Machine-learning estimates for real and hypothetical materials:

ML-r2SCAN+rVV10 run on 1L-phosphorene supported on aluminum (111) finished: unrelaxed work of separation = 0.70 J/m²
ML-r2SCAN+rVV10 run on 1L-BiOBr supported on thallium (10-10) finished: unrelaxed work of separation = 0.31 J/m²
ML-r2SCAN+rVV10 run on 1L-SnSe supported on palladium (100) finished: unrelaxed work of separation = 2.52 J/m²
ML-r2SCAN+rVV10 run on 1L-Bi2Te3 supported on platinum (110) finished: unrelaxed work of separation = 2.72 J/m²
ML-r2SCAN+rVV10 run on 1L-α-In2Se3 (tetrahedral indium down) supported on nickel ditelluride finished: unrelaxed work of separation = 0.27 J/m²
ML-r2SCAN+rVV10 run on 1L-WSe2 supported on titanium diselenide finished: unrelaxed work of separation = 0.29 J/m²
ML-r2SCAN+rVV10 run on 1L-ZrSe2 supported on iridium ditelluride finished: unrelaxed work of separation = 0.30 J/m²
ML-r2SCAN+rVV10 run on 1L-BiOI supported on platinum (111) finished: unrelaxed work of separation = 0.61 J/m²
ML-r2SCAN+rVV10 run on 1L-TiS3 supported on indium (101) finished: unrelaxed work of separation = 0.51 J/m²
ML-r2SCAN+rVV10 run on monolayer HfS2 on As(01-12) finished: unrelaxed work of separation = 0.34 J/m²
ML-r2SCAN+rVV10 run on 1L-PtSe2 supported on scandium (10-10) finished: unrelaxed work of separation = 5.25 J/m²
ML-r2SCAN+rVV10 run on 1L-α-In2Se3 (tetrahedral indium down) supported on osmium (0001) finished: unrelaxed work of separation = 2.60 J/m²
ML-r2SCAN+rVV10 run on monolayer WSSe (Se side down) on HfSiS finished: unrelaxed work of separation = 0.30 J/m²
ML-r2SCAN+rVV10 run on 1L-MoSi2N4 supported on rhodium (110) finished: unrelaxed work of separation = 0.82 J/m²
ML-r2SCAN+rVV10 run on 1L-GeS supported on rhodium ditelluride finished: unrelaxed work of separation = 0.35 J/m²
ML-r2SCAN+rVV10 run on monolayer SnS2 on Sn(100) finished: unrelaxed work of separation = 0.45 J/m²
ML-r2SCAN+rVV10 run on monolayer HfS2 on RhTe2 finished: unrelaxed work of separation = 0.26 J/m²
ML-r2SCAN+rVV10 run on 1L-WSSe (S side down) supported on PtTe finished: unrelaxed work of separation = 0.33 J/m²
ML-r2SCAN+rVV10 run on 1L-WS2 supported on silver (111) finished: unrelaxed work of separation = 0.63 J/m²
ML-r2SCAN+rVV10 run on monolayer α-In2Se3 (octahedral In down) on Ca2N finished: unrelaxed work of separation = 2.81 J/m²
ML-r2SCAN+rVV10 run on monolayer SnS on Al(110) finished: unrelaxed work of separation = 0.94 J/m²
ML-r2SCAN+rVV10 run on 1L-SnO supported on platinum (100) finished: unrelaxed work of separation = 2.82 J/m²
ML-r2SCAN+rVV10 run on 1L-GeS supported on PdBi2 finished: unrelaxed work of separation = 0.40 J/m²
ML-r2SCAN+rVV10 run on 1L-GaS supported on vanadium diselenide finished: unrelaxed work of separation = 0.26 J/m²
ML-r2SCAN+rVV10 run on 1L-InSe supported on zirconium silicon selenide finished: unrelaxed work of separation = 0.28 J/m²
ML-r2SCAN+rVV10 run on 1L-WS2 supported on osmium (10-10) finished: unrelaxed work of separation = 1.58 J/m²
ML-r2SCAN+rVV10 run on monolayer HfSe2 on Ti2CCl2 finished: unrelaxed work of separation = 0.24 J/m²
ML-r2SCAN+rVV10 run on 1L-MoSe2 supported on Td-MoTe2 finished: unrelaxed work of separation = 0.27 J/m²
ML-r2SCAN+rVV10 run on monolayer MoSi2N4 on As(01-12) finished: unrelaxed work of separation = 0.32 J/m²
ML-r2SCAN+rVV10 run on 1L-SnS2 supported on gallium (010) finished: unrelaxed work of separation = 5.67 J/m²
ML-r2SCAN+rVV10 run on monolayer SnS2 on Al(111) finished: unrelaxed work of separation = 6.66 J/m²
ML-r2SCAN+rVV10 run on 1L-Sb2Te3 supported on ruthenium (0001) finished: unrelaxed work of separation = 1.99 J/m²